Properties predicted by machine learning for possibly hypothetical materials (not calculations).

Calculations on Tm on Dy's site in DyOF (R-3m) (in the growth that favours it most) with ML-r²SCAN with HSE06 band edges (remark: further charges may be stable) yield a formation energy (E_F = E_g/2) of 0.14 eV.
With ML-hybrid DFT (HSE06), we obtain for a chlorine-on-oxygen substitution in orthorhombic B2O3 (Cmc21) (remark: further charges may be stable) a donor level (+/0) above E_v of 6.78 eV.
With ML-DFT (r2SCAN), we obtain for NiTi on amorphous HfO2 (remark: a learned potential made the glass; this method failed a lab check) an effective workfunction Φ_eff of 3.66 eV.
Calculations on the (102) surface of Al32Sb16P15As (I-4) with ML-DFT (r2SCAN) yield a surface energy γ of 0.81 J/m².